- rhombohedral Ir2PdNi2 (0001) surface (R-3m): ML-DFT (r2SCAN) work function φ 4.95 eV